Machine-learning estimates, not calculations

Compound, Method, Remark, Work of separation [J/m^2]
Tc(101̄0) grown on YSi(111), ML-r2SCAN+rVV10, -, 3.37
LaPd₃(100) grown on Ir₂Si(001), ML-r2SCAN+rVV10, -, 3.32
TbHg(110) grown on NiMnSb(111), ML-r2SCAN+rVV10, -, 2.61
FeAl₃Si₂(001) grown on MoC(101̄0), ML-r2SCAN+rVV10, -, 3.41
Pt(111) grown on Cu₆Sn₅(110), ML-r2SCAN+rVV10, -, 3.13
P-3m1 Co2AlSi2(0001) on P-6m2 WC(10-10), ML-r2SCAN+rVV10, -, 3.36
film of Sb(0001) on ZrSiO₄(101) (zircon type), ML-r2SCAN+rVV10, this method failed a lab check: a work of adhesion's change between two substrates, 0.42
Pm-3m TaIr3(100) on Pbca PdSe2(001), ML-r2SCAN+rVV10, this method failed a lab check: work of separation, 2.58
Im-3m W(111) on P63/mmc Ta4AlC3(0001), ML-r2SCAN+rVV10, -, 4.68
R-3c NaNO3(0001) on R-3c AlF3(10-11), ML-r2SCAN+rVV10, -, 0.96
Ti₃B₄(001) grown on CaMg₂Sb₂(101̄1), ML-r2SCAN+rVV10, this method failed a lab check: work of separation, 1.31
YPd₃(111) grown on PdHg(110), ML-r2SCAN+rVV10, -, 2.56
NbSi₂(101̄0) grown on HgF₂(110), ML-r2SCAN+rVV10, this method failed a lab check: work of separation, 3.45
Co₃O₄(111) grown on Si₂N₂O(100), ML-r2SCAN+rVV10, -, 1.96
I-43d Y2C3(100) on Fm-3m ScS(100), ML-r2SCAN+rVV10, -, 1.24
As(0001) grown on cubic C(111), ML-r2SCAN+rVV10, this method failed a lab check: work of separation, 2.45
RbTmO₂(101̄4) grown on Ba₃Nb₂O₈(011̄2), ML-r2SCAN+rVV10, -, 0.68
WP₂(010) grown on HoMg(100), ML-r2SCAN+rVV10, -, 3.52
film of Pd(111) on TiSi-terminated Ti₅Si₃(0001) (Mn5Si3 type), ML-r2SCAN+rVV10, "this method has passed no lab check, and failed one on pairs that react", 4.61
PtAl(110) grown on Pd(100), ML-r2SCAN+rVV10, -, 3.92
LuIr₂(111) grown on MoO₃(100), ML-r2SCAN+rVV10, this method failed a lab check: work of separation, 3.39
Bi(0001) grown on CaIn₂P₂(0001), ML-r2SCAN+rVV10, this method failed a lab check: work of separation, 1
Mo(100) grown on Mg(0001), ML-r2SCAN+rVV10, -, 2.67
Nb₃B₂(110) grown on Bi₂O₂Te(103), ML-r2SCAN+rVV10, this method failed a lab check: work of separation, 3.12
Ba₂PCl(101̄4) grown on BaH₂(011), ML-r2SCAN+rVV10, -, 0.61
film of Al₃Sc(111) on CoSi₂(110) (fluorite type), ML-r2SCAN+rVV10, "this method has passed no lab check, and failed one on pairs that react", 2.78
RuO₂(100) grown on Nb₂GaC(0001), ML-r2SCAN+rVV10, -, 4.97
Mo₂B(101) grown on SrSn₂As₂(0001), ML-r2SCAN+rVV10, -, 1.95
CuInTe₂(110) grown on IrAs₃(110), ML-r2SCAN+rVV10, -, 1.36
film of Re(0001) on PdSi(111) (MnP type), ML-r2SCAN+rVV10, "this method has passed no lab check, and failed one on pairs that react", 3.85
Ca(100) grown on Ta(110), ML-r2SCAN+rVV10, -, 1.94
Mg(0001) grown on Ti(101̄0), ML-r2SCAN+rVV10, -, 2.36